These calculated values have been blurred a little, so none is exact.

Evaluating the Eb for neutral defects (energy cost of separating the pair) for a complex of Zn substituting for In and the F interstitial (Zn(In)–F(i)) in bixbyite indium sesquioxide (Ia-3) (remark: Zn_In–F_i(0) can rearrange into a lower defect; the host may rearrange around Zn_In–F_i(0); Zn_In–F_i can rearrange into a lower defect; F_i can rearrange into a lower defect) with approximate DFT-HSE06 gives about 0.4 eV.
For reference, the approximate DFT-HSE06 Eb for neutral defects (energy cost of separating the pair) for a complex of In substituting for Ga and Sn substituting for Ga (InGa–SnGa) in gallium monoarsenide (GaAs) is about 0.00 eV.
Estimated Eb for neutral defects (energy cost of separating the pair) for a complex of Na substituting for Mg and a missing O atom (NaMg–VO) in magnesium monoxide (MgO) (approximate DFT-HSE06): about 4.01 eV.
For a complex of F substituting for O and a missing Al atom (FO–VAl) in theta-aluminium oxide, approximate DFT-HSE06 gives the Eb for neutral defects (energy cost of separating the pair) as 6.26 eV.
Approximate DFT-HSE06 puts the Eb for neutral defects (energy cost of separating the pair) for F on O's site next to In on Zn's site in wurtzite ZnO (P63mc) at about -0.69 eV.
Modelling a complex of Sr substituting for Hf and the H interstitial (Sr(Hf)–H(i)) in ferroelectric orthorhombic hafnium dioxide with approximate DFT-HSE06, one finds that the Eb for neutral defects (energy cost of separating the pair) is about 4.36 eV.
The predicted Eb for neutral defects (energy cost of separating the pair) for a complex of O substituting for N and Si substituting for B (ON–SiB) in h-boron nitride (P6_3/mmc), using approximate DFT-HSE06, is 2.63 eV.
What does approximate DFT-HSE06 give for the Eb for neutral defects (energy cost of separating the pair) of a complex of a substitutional P impurity and the O interstitial (P(Ge)–O(i)) in germanium (Ge)? about 0.80 eV.
The entry for Sr on Hf's site next to Zr on Hf's site in HfO2 (Pca21) records the approximate DFT-HSE06 Eb for neutral defects (energy cost of separating the pair) as about 0.1 eV.
For a complex of Al substituting for Si and Y substituting for Zr (AlSi–YZr) in zircon-type ZrSiO4, we find the approximate DFT-HSE06 Eb for neutral defects (energy cost of separating the pair) to be about 0.03 eV.
The value we adopt for the approximate DFT-HSE06 Eb for neutral defects (energy cost of separating the pair) of a complex of B substituting for C and B substituting for Si (BC–BSi) in 3C-carborundum (F-43m) is about 1.75 eV.
If you need the Eb for neutral defects (energy cost of separating the pair) for a complex of Na substituting for Cu and a missing Cu atom (NaCu–VCu) in dicopper oxide (Cu2O) (Pn-3m) (remark: the host may rearrange around v_Cu(0)), approximate DFT-HSE06 gives 0.9 eV.
The short answer is that the approximate DFT-HSE06 Eb for neutral defects (energy cost of separating the pair) for a complex of B substituting for Ga and Sn substituting for Ga (BGa–SnGa) in gallium mononitride (GaN) is 0.73 eV.
Within approximate DFT-HSE06, the Eb for neutral defects (energy cost of separating the pair) for C on As's site next to interstitial H in zinc-blende AlAs (F-43m) comes to about 2.7 eV.
Approximate DFT-HSE06 puts the Eb for neutral defects (energy cost of separating the pair) for a complex of Al substituting for Hf and Ta substituting for Hf (AlHf–TaHf) in hafnium zirconate (HfZrO4) (Pc, an ordered alloy) at 4.27 eV.
[approximate DFT-HSE06] The Eb for neutral defects (energy cost of separating the pair) for a complex of Al substituting for Si and F substituting for C (AlSi–FC) in 4H-carborundum (P6_3mc) is 3.5 eV.
With exchange and correlation described by approximate DFT-HSE06, the Eb for neutral defects (energy cost of separating the pair) for Bi on Ge's site next to interstitial O in diamond-cubic Ge (Fd-3m) is -0.28 eV.
